Estimates from a network trained on simulations (not simulated directly):

ML-r2SCAN with HSE06 band edges run on Au₃Cu on an InP(100) substrate (remark: this method failed a lab check) finished: Schottky barrier to the conduction band = 0.5 eV